Estimated by a model fitted to DFT

Crystal, Functional, Remark, Work of separation (WoS) [J m-2]
cubic Ca3SnO(110) covered by cubic Ca(110), ML-r2SCAN+rVV10, this method failed a lab check: work of separation, 1.1
body-centered cubic V(111) covered by hexagonal Ti2AlC(0001), ML-r2SCAN+rVV10, -, 4
cubic BeS(100) covered by orthorhombic MoP2(010), ML-r2SCAN+rVV10, this method failed a lab check: work of separation, 1.1
rhombohedral B6As(01-12) covered by B35 CoSn(20-21), ML-r2SCAN+rVV10, this method failed a lab check: work of separation, 2.8
Pna21 CdP2(100) on Fm-3m NaF(100), ML-r2SCAN+rVV10, -, 0.3
rhombohedral CdCN2(11-20) covered by tetragonal TmOI(001), ML-r2SCAN+rVV10, -, 0.3
Immm Li2PdO2(001) on Pnma SrH2(100), ML-r2SCAN+rVV10, -, 1
rhombohedral Zr3O(0001) covered by cubic YSe(100), ML-r2SCAN+rVV10, -, 1.9
tetragonal BaWO4(112) covered by rhombohedral BiI3(01-12), ML-r2SCAN+rVV10, -, 0.5
Pnnm CrB4(001) on Pm-3m FeCo(110), ML-r2SCAN+rVV10, -, 4.8
tetragonal Ba4Sb2O(001) covered by hexagonal BaAg5(11-21), ML-r2SCAN+rVV10, this method failed a lab check: work of separation, 0.9
Pmmn Ag3Sn(001) on P6/mmm VB2(10-12), ML-r2SCAN+rVV10, -, 2.3